{"formula": "Ca3AgGe3", "sg": "P4_2/mmc, No. 131", "xc": "ML-DFT-r2SCAN", "formation energy from the elements [eV/atom]": -0.62}
{"formula": "Heusler Ru2HfAl", "xc": "ML-DFT-r2SCAN", "Drude plasma frequency [eV]": 4.81}